Estimated by a model fitted to DFT

4H-silicon carbide, Br_Si–Sc_Si | surrogate HSE | complex binding energy for Br_Si (q = +3) + Sc_Si (q = -1) -> (Br_Si-Sc_Si) (q = +2) (positive = bound): 1.38 eV
monoclinic HfO2 (P21/c), As on Hf's site next to Cd on Hf's site | ML-estimated HSE (remark: shallow levels aren't counted) | (3−/5−) defect level above the top of the valence band: 5.27 eV